Compound; Space group; Theory; Remark; Highest-frequency Γ mode without LO–TO splitting [cm^-1]
ordered ZnTe0.25S0.75; Cmmm, orthorhombic; ML-r2SCAN+rVV10; without LO-TO splitting; 315
Mg5Rh4Au; P4/mmm, tetragonal; ML-r2SCAN; without LO-TO splitting; 309
NiSi3P4; Cm, monoclinic; ML-r2SCAN+rVV10; without LO-TO splitting; 527
VO2; P-3m1; ML-r2SCAN+rVV10; without LO-TO splitting; 805
Ga2ZrO5; Pnnm, orthorhombic; ML-r2SCAN; without LO-TO splitting; 839
Al4(P2Se6)3; C2; ML-r2SCAN+rVV10; without LO-TO splitting; 506
CuZn2IrSe4; I4mm, tetragonal; ML-r2SCAN; without LO-TO splitting; 249
ordered Cs0.4K0.2Li0.4I; C2/m, monoclinic; ML-r2SCAN; without LO-TO splitting; 309
Ni2PtF6; P42/mnm, tetragonal; ML-r2SCAN+U; without LO-TO splitting; 541
Ta3Ni; Pm-3n; ML-r2SCAN; without LO-TO splitting; 246
Ba2GaO3F; P4/nmm; ML-r2SCAN+U; without LO-TO splitting; 583
Ag3Zn2F7; Fm-3m, cubic; ML-r2SCAN; without LO-TO splitting; 481
In4CuS2O13; R3, rhombohedral; ML-r2SCAN; without LO-TO splitting; 1027
LuZn3; Pm-3m, cubic; ML-r2SCAN; without LO-TO splitting; 167
Li4Sr(CN2)3; Im-3m; ML-r2SCAN; without LO-TO splitting; 2091
Mg3Sb2; P-3m1; ML-r2SCAN+rVV10; without LO-TO splitting; 254
B2CS; I-42d, tetragonal; ML-r2SCAN; without LO-TO splitting; 1040
CaTa2O6; Pnma, orthorhombic; ML-r2SCAN; without LO-TO splitting; 914
Cs2MnSiO4; Cmc21, orthorhombic; ML-r2SCAN+U; without LO-TO splitting; 956
ordered ZnTe0.5Se0.5; P-4m2, tetragonal; ML-r2SCAN; without LO-TO splitting; 201
PrZrCl7; P21, monoclinic; ML-r2SCAN+rVV10; without LO-TO splitting; 351
Zn2PdFe6; R-3m, rhombohedral; ML-HSE06; without LO-TO splitting; 300
In3BiBr3O4F; Pmmn; ML-r2SCAN+rVV10; without LO-TO splitting; 646
Li2CaCdSb2; Pmc21, orthorhombic; ML-r2SCAN; without LO-TO splitting; 332
Bi8NbSb7O32; P-1; ML-r2SCAN+U; without LO-TO splitting; 824
Fr3Sr2F7; I4/mmm, tetragonal; ML-r2SCAN; without LO-TO splitting; 370
Ca3Y3MnS8; R-3m, rhombohedral; ML-r2SCAN+rVV10; without LO-TO splitting; 300
Nd4B4O11F2; C2/c; ML-r2SCAN; without LO-TO splitting; 1292
Cu2BeSnTe3S; Cm; ML-r2SCAN+rVV10; without LO-TO splitting; 501
Be9GaCu8S32; Pmna; ML-HSEsol; without LO-TO splitting; 666
AuYS2; R-3m, rhombohedral; ML-r2SCAN; without LO-TO splitting; 386
C10H15N3O4; Pc; ML-r2SCAN+rVV10; without LO-TO splitting; 3309